Predictions of a model fitted to DFT for possibly hypothetical materials.

With ML-r2SCAN and r2SCAN+rVV10, we obtain for MgHgGe2As4 (I-4) a static k value of 17.6. With ML-r2SCAN meta-GGA, we obtain for CsKRb2Te2 (P-1) a static k value of 7.1. With ML-r2SCAN+U and HSE06, we obtain for PbCu2O3 (C2/c) a static k value of 15.3. Calculations on P2TeSe6 (P21) with ML-r2SCAN and r2SCAN+rVV10 yield a static k value of 15.2.